{"formula": "orthorhombic Ta2Bi2CaO9", "case": "Vac_Ca migration, ion charge: 2, path: the easiest", "xc": "ML-HSE06 on a learned potential's paths", "migration barrier [eV]": 3.46}
{"formula": "VMoC", "sg": "I41md", "case": "C migration by the vacancy mechanism, path: the easiest", "xc": "ML-r2SCAN on a learned potential's paths", "migration barrier [eV]": 2.82}